Values estimated by a neural network for real and hypothetical materials (not first-principles results)

crystal & symmetry & system & theory & remark & result \\
\hline
Ca4Al2O9 (10-12) & P-3c1, No. 165 & - & ML-r²SCAN & - & ionization potential 4.1 eV \\
La2Zn3Al5 & Ibam & - & ML-r²SCAN & - & K0 79 GPa \\
junction between LaGaO3 and KNb0.5Ta0.5O3, pseudomorphic on Ba0.5Pb0.5Zr0.5Ge0.5O3(001) & - & - & an ML model of a dielectric-dependent hybrid + SOC & this method failed a lab check & CBM of KTa0.5Nb0.5O3 relative to LaGaO3 -2.1 eV \\
TaSbO4 & Cc, No. 9 & native O interstitial & ML-DD-RSH-CAM & further charges may be stable & acceptor ionization energy (-/0) 2.2 eV \\
CuAu(101) on Y2Si2O7(111) (thortveitite structure) & - & - & ML-r²SCAN+rVV10 & this method failed a lab check & ideal work of separation 0.8 J m-2 \\
Na2BiScO4 & P2/m, No. 10 & - & ML-r²SCAN & - & me* 0.6 mₑ \\
WSnSe2S2 & P-6m2, No. 187 & substitutional N on the Se site & ML-HSE06 & further charges may be stable & (0/+) thermodynamic transition level above the valence band edge 0.1 eV \\
CaPtF6(01-12)/Zr3GeO8(101) interface & - & - & ML-r²SCAN+rVV10 with HSE06 band edges & - & VBM of CaPtF6 relative to Zr3GeO8 -0.9 eV \\
double perovskite Ba2ZnMoO6 (111) & - & - & ML-r²SCAN+rVV10 & - & surface energy γ 1.1 J m-2 \\
melt-quenched amorphous Si8As41Te30Se21 (at.%) & - & - & ML-r²SCAN+D3 & a learned potential made the glass & formation energy 0.0 eV per atom \\
CaNi2As2 & I4/mmm & Ca and Ni on each other's sites, charge: 0 & ML-r²SCAN & - & close anti-site pair energy 3.9 eV \\
a-Al$_{0.47}$Si$_{0.38}$Sr$_{0.15}$O$_{1.406}$N$_{0.139}$ & - & - & ML-HSE06 & a learned potential made the glass & estimated band gap Eg including band-tail states 4.7 eV \\